Machine-learning estimates, not calculations

## TiN (100) on FePt (100)
surrogate r²SCAN+rVV10 results
ideal work of separation (W_sep): 2.61 J m⁻²

## interface between Rh (001) and Ca-terminated orthorhombic perovskite-structured CaSnO3 (010)
surrogate r²SCAN+rVV10 results
remark: this method failed a lab check: a work of adhesion's change between two substrates
separation work: 1.39 J m⁻²

## Ibam Ti6Ge5(010) on P4/nmm WO3(001)
surrogate r²SCAN+rVV10 results
remark: this method failed a lab check: work of separation
ideal work of separation (W_sep): 1.66 J m⁻²

## Pnma Pt3Ge2(101) on R-3m RbHoO2(10-14)
surrogate r²SCAN+rVV10 results
remark: this method failed a lab check: work of separation
ideal work of separation (W_sep): 0.94 J m⁻²

## interface between Ce (111) and CuAl2-structured Ta2B (101)
surrogate r²SCAN+rVV10 results
remark: this method has passed no lab check, and failed one on pairs that react
separation work: 3.58 J m⁻²

## V3B4 (001) on Nb3Sn (110)
surrogate r²SCAN+rVV10 results
ideal work of separation (W_sep): 5.15 J m⁻²

## Ti3Al (0001) on MgCu2 (111)
surrogate r²SCAN+rVV10 results
ideal work of separation (W_sep): 3.95 J m⁻²

## interface between Au (001) and CuAl2-structured Ta2Si (112)
surrogate r²SCAN+rVV10 results
remark: this method has passed no lab check, and failed one on pairs that react
separation work: 3.35 J m⁻²

## Mo2B (001) on Ta2C (01-11)
surrogate r²SCAN+rVV10 results
ideal work of separation (W_sep): 5.02 J m⁻²

## Pm-3m NdZn(100) on C2/c Cu6Sn5(001)
surrogate r²SCAN+rVV10 results
ideal work of separation (W_sep): 2.54 J m⁻²

## Fm-3m Pt(111) on F-43m BP(100)
surrogate r²SCAN+rVV10 results
remark: this method failed a lab check: work of separation
ideal work of separation (W_sep): 4.38 J m⁻²

## Pm-3m LaPd3(111) on P42/ncm AuI(001)
surrogate r²SCAN+rVV10 results
remark: this method failed a lab check: work of separation
ideal work of separation (W_sep): 0.86 J m⁻²

## Mg (10-10) on TiTc (100)
surrogate r²SCAN+rVV10 results
ideal work of separation (W_sep): 3.16 J m⁻²

## Fm-3m PbSe(100) on P4/nmm Bi2OS2(001)
surrogate r²SCAN+rVV10 results
ideal work of separation (W_sep): 0.37 J m⁻²

## Fm-3m Pb(111) on P42/mnm TiO2(100)
surrogate r²SCAN+rVV10 results
remark: this method failed a lab check: work of separation
ideal work of separation (W_sep): 0.5 J m⁻²

## Ti2InN (0001) on LaRh2 (100)
surrogate r²SCAN+rVV10 results
ideal work of separation (W_sep): 4.14 J m⁻²

## Ge (110) on Ba3As2O8 (0001)
surrogate r²SCAN+rVV10 results
ideal work of separation (W_sep): 0.28 J m⁻²

## FeB (001) on monoclinic Al2O3 (100)
surrogate r²SCAN+rVV10 results
remark: this method failed a lab check: work of separation
ideal work of separation (W_sep): 0.93 J m⁻²

## Ni2Ge (100) on PrHg (110)
surrogate r²SCAN+rVV10 results
ideal work of separation (W_sep): 2.57 J m⁻²

## PtCoO2 (0001) on ZrRu (111)
surrogate r²SCAN+rVV10 results
ideal work of separation (W_sep): 5.61 J m⁻²

## P-6m2 MoC(10-10) on Fm-3m CsH(100)
surrogate r²SCAN+rVV10 results
remark: this method failed a lab check: work of separation
ideal work of separation (W_sep): 0.56 J m⁻²

## ZnGeAs2 (101) on BaSnO3 (110)
surrogate r²SCAN+rVV10 results
ideal work of separation (W_sep): 0.9 J m⁻²

## interface between Ir (001) and fluorite-structured CoSi2 (111)
surrogate r²SCAN+rVV10 results
remark: this method has passed no lab check, and failed one on pairs that react
separation work: 4.92 J m⁻²

## β-Co (110) on ZrCoBi (100)
surrogate r²SCAN+rVV10 results
remark: this method failed a lab check: work of separation
ideal work of separation (W_sep): 2.94 J m⁻²

## cubic ZnS (100) on Sb2S3 (100)
surrogate r²SCAN+rVV10 results
ideal work of separation (W_sep): 0.36 J m⁻²

## PdHg (101) on Rb2Se3 (110)
surrogate r²SCAN+rVV10 results
remark: this method failed a lab check: work of separation
ideal work of separation (W_sep): 0.63 J m⁻²

## PtGe2 (101) on PrHg (110)
surrogate r²SCAN+rVV10 results
ideal work of separation (W_sep): 2.28 J m⁻²

## Pa-3 MgSe2(100) on Fm-3m NaI(100)
surrogate r²SCAN+rVV10 results
ideal work of separation (W_sep): 0.45 J m⁻²

## I4/mmm WSi2(110) on R-3m NaInS2(10-14)
surrogate r²SCAN+rVV10 results
remark: this method failed a lab check: work of separation
ideal work of separation (W_sep): 0.99 J m⁻²

## R-3m B13C2(0001) on Im-3m Na(111)
surrogate r²SCAN+rVV10 results
ideal work of separation (W_sep): 1.94 J m⁻²

## K2Te (110) on TiNiSn (110)
surrogate r²SCAN+rVV10 results
ideal work of separation (W_sep): 0.98 J m⁻²

## Ga2AsP (112) [zincblende (110)] on hexagonal MoS2 (0001)
surrogate r²SCAN+rVV10 results
ideal work of separation (W_sep): 0.26 J m⁻²